Calculated results with some random noise added

Pt, C_i diffusion
functional: approximate r2SCAN
ΔEm for 3D migration: 1.19 eV

monoclinic HfO2 (space group #14), hafnium-vacancy-assisted migration of hafnium-site tantalum, monoclinic, -3 charge state
functional: approximate HSE06
barrier to migration in the [0 0 1] direction: 3.24 eV

MgO (space group Fm-3m), Ga migration by the interstitial mechanism, rock-salt, charge +3
functional: approximate r2SCAN
ΔEm for 3D migration: 0.94 eV

rhombohedral LaAlO3 (space group #167), Mn_i diffusion, rhombohedral, neutral, unpaired electrons: 1
functional: approximate r2SCAN
barrier to migration in the [1 2 -1] direction: 2.01 eV

cubic In2O3 (space group #206), Ga_i diffusion, bixbyite, +3 charge state
functional: approximate r2SCAN
ΔEm for 3D migration: 0.95 eV

AlAs (space group F-43m), Pd migration by the interstitial mechanism, zinc-blende, charge 0
functional: approximate r2SCAN
remark: The lowest form's or the saddle's largest moves, in the smaller cell and then in HSE06, add up to over 0.8 Å, so HSE06's value is less sure
ΔEm for 3D migration: 0.37 eV

BAs (space group F-43m), La migration by the interstitial mechanism, zinc-blende, charge +3
functional: approximate r2SCAN
remark: r2SCAN's barrier changed by -0.31 eV from the smaller supercell to the larger, so it may not be converged in the cell's size; The final single points moved r2SCAN's barrier by +0.19 eV, so it depends on the k-points, or on which electronic state a run finds
ΔEm for 3D migration: 2.05 eV

GaN, W_i diffusion, +3 charge state, unpaired electrons: 1
functional: approximate HSE06
migration barrier within the (0 0 1) plane: 1.03 eV

monoclinic InGaZnO4 (space group #10), Na_i diffusion, ordered crystalline, +1 charge state
functional: approximate r2SCAN
barrier to migration in the [0 1 0] direction: 0.61 eV

monoclinic Ga2O3 (space group #12), Pd_i diffusion, β-phase, +2 charge state
functional: approximate r2SCAN
barrier to migration in the [0 1 0] direction: 1.52 eV

GaSb, gallium-vacancy-assisted migration of gallium-site zinc, -4 charge state
functional: approximate r2SCAN
remark: The guest and the vacancy have formal charges of one sign, so they may repel, and be kept together only by the definition
ΔEm for 3D migration: 1.79 eV

monoclinic ZrO2 (space group #14), Ru_i diffusion, monoclinic, +1 charge state, unpaired electrons: 1
functional: approximate HSE06
migration barrier within the (1 0 0) plane: 3.14 eV

rhombohedral LiTaO3 (space group #161), N_i diffusion, rhombohedral, -3 charge state
functional: approximate r2SCAN
ΔEm for 3D migration: 1.57 eV

cubic SiC (space group #216), Ge_i diffusion, 3C, neutral
functional: approximate r2SCAN
ΔEm for 3D migration: 1.89 eV

SnO (space group P4/nmm), La migration by the interstitial mechanism, tetragonal, charge +3
functional: approximate HSE06
remark: In r2SCAN a form with the displaced host atom further from the guest, or the host further rearranged, lies up to 0.3 eV below the lowest compact form
migration barrier within the (0 0 1) plane: 1.78 eV

cubic Cu2O (space group #224), He_i diffusion, cuprite, neutral
functional: approximate HSE06
ΔEm for 3D migration: 0.31 eV